Throughout this document, values are a machine-learned model's estimates of what the named functional would produce, not calculations or measurements. Some random noise has been added.

Within the ML-DFT (r2SCAN) approximation, the separation energy per unit area (after relaxation, impurity kept on the side that minimizes the energy) for titanium nitride (110) covered first with a sheet density of 3.3e14 fluorine atoms per cm² and then with tungsten(110) (remark: not checked against measurements) takes the value about 1.00 J m⁻².
Applied to the molybdenum interstitial located at the silicon(110)/magnesium (hcp) boundary (remark: an idealized interface), ML-DFT (r2SCAN) gives the segregation energy (negative when the best interface site is more stable than a site inside the semiconductor) as -1.5 eV.
The ML-DFT (r2SCAN) result for the segregation energy (negative when the best interface site is more stable than a site inside the semiconductor) of sulfur substituting for Si at the Ti5Sn3 (relaxed from COD 1541129)/silicon(001) interface (remark: an idealized interface) is -2.80 eV.
Here the total binding energy (energy released on assembling the neutral cluster from isolated neutral defects) for the Zn3GeV complex in Si is given by ML-hybrid DFT (HSE06) as 5.6 eV.
The predicted segregation energy (dopant energy at the best interface site minus that inside the semiconductor) for an interface between lanthanum and germanium(111) containing the platinum interstitial (remark: an idealized interface), using ML-DFT (r2SCAN), is -3.5 eV.
The table lists the ML-hybrid DFT (HSE06) binding energy of the complex (isolated defects minus complex) for neutral defects for a vacancy of Ge next to interstitial Li in zinc-blende SiGe (F-43m, an ordered alloy) as 1.1 eV.
The ML-r2SCAN+rVV10 value of the work of separation (relaxed, with the impurity staying on whichever surface gives the lower energy) for gold(001) on ditantalum boride (101) with 13.0 fluorine atoms per square nanometre trapped beneath the film (remark: this method has passed no lab check, and failed one on pairs that react) is 0.6 J m⁻².
The ML-r2SCAN+rVV10 functional places the relaxed separation work (lower of the values for leaving the impurity on the film or on the substrate) for the silver(001)/PtCoO2(01-12) boundary decorated with 11.6 atoms/nm² of titanium (remark: this method has passed no lab check, and failed one on pairs that react) at about 3.0 J m⁻².
Here the binding energy E_b (neutral defects, energy cost of separating the pair) for Nb on Si's site next to interstitial Au in HfSiO4 (I41/amd) is given by ML-hybrid DFT (HSE06) as 3.38 eV.
The ML-r2SCAN+rVV10 value of the impurity-modified work of separation for a film of ruthenium aluminide (110) on dimolybdenum carbide (111) with 3.4e14 atoms/cm² of carbon at the interface (remark: this method has passed no lab check, and failed one on pairs that react) is 3.93 J m⁻².
The value we adopt for the ML-DFT (r2SCAN) relaxed adhesion energy (work per area to split the interface, minimized over which surface keeps the impurity) of copper(001) in contact with titanium carbide (110) across an interface containing sulfur at 0.17 monolayer coverage (remark: not checked against measurements) is about 2.8 J m⁻².
ML-hybrid DFT (HSE06) | Cr on Sc's site next to interstitial Co in cubic Sc2O3 (Ia-3) | pair binding energy (neutral pair from neutral constituents, > 0 is attractive) | 2.0 eV
Property: film-substrate work of separation (including relaxation, with the impurity remaining on the surface where it is more stable); system: the AgMg(110)/cobalt disilicide (111) junction incorporating an amount of chromium equivalent to 0.88 ML (remark: this method has passed no lab check, and failed one on pairs that react); ML-r2SCAN+rVV10 value: 2.8 J m⁻².
The ML-hybrid DFT (HSE06) value of the neutral binding energy (referenced to the two isolated neutral defects, positive if pairing is favoured) for the nearest-neighbour configuration of a vacant W site and a single iron adatom in tungsten diselenide monolayer is 4.8 eV.
For Ti on Ce's site next to interstitial Au in ceria (CeO2) (Fm-3m), the association energy (energy released on pairing) for neutral pair from neutral constituents at the ML-hybrid DFT (HSE06) level of theory is 3.5 eV.
